Estimates for ideal, clean interfaces

{"compound": "Si(110) on a Si3Ge(110) [diamond structure (100)] substrate", "method": "ML-r2SCAN+rVV10", "work of separation W_sep [J m⁻²]": 2.71}
{"compound": "P63/mcm Zr5Si3(10-10) on I4/mmm In(110)", "method": "ML-r2SCAN+rVV10", "work of separation W_sep [J m⁻²]": 2.72}
{"compound": "Nb(111) on a W5Si3(101) substrate", "method": "ML-r2SCAN+rVV10", "work of separation W_sep [J m⁻²]": 4.48}
{"compound": "Nb3Sn(100) on a Zr5Te4(100) substrate", "method": "ML-r2SCAN+rVV10", "work of separation W_sep [J m⁻²]": 2.1}
{"compound": "Pm-3m HfRu(100) on C2/c GdNbO4(110)", "method": "ML-r2SCAN+rVV10", "remark": "this method failed a lab check: work of separation", "work of separation W_sep [J m⁻²]": 2.16}
{"compound": "ZnGa2O4(001) (spinel structure)/Pd(111) interface", "method": "ML-r2SCAN+rVV10", "remark": "this method failed a lab check: a work of adhesion's change between two substrates", "work of separation W_sep [J m⁻²]": 1.4}
{"compound": "ZrO2(001) (tetragonal zirconia structure)/Ca(111) interface", "method": "ML-r2SCAN+rVV10", "remark": "this method failed a lab check: a work of adhesion's change between two substrates", "work of separation W_sep [J m⁻²]": 1.55}
{"compound": "V2GaC(0001) on a CaPtF6(01-12) substrate", "method": "ML-r2SCAN+rVV10", "remark": "this method failed a lab check: work of separation", "work of separation W_sep [J m⁻²]": 4.75}
{"compound": "Fm-3m CaO(100) on R-3 NiTiO3(10-11)", "method": "ML-r2SCAN+rVV10", "work of separation W_sep [J m⁻²]": 1.06}
{"compound": "V2AlC(10-10) on a Ba2ZnBi2(110) substrate", "method": "ML-r2SCAN+rVV10", "remark": "this method failed a lab check: work of separation", "work of separation W_sep [J m⁻²]": 0.94}
{"compound": "PdCoO2(01-12) on an AgAlO2(10-10) substrate", "method": "ML-r2SCAN+rVV10", "remark": "this method failed a lab check: work of separation", "work of separation W_sep [J m⁻²]": 1.49}
{"compound": "Fm-3m Au(100) on P4/mmm PdHg(101)", "method": "ML-r2SCAN+rVV10", "work of separation W_sep [J m⁻²]": 2.32}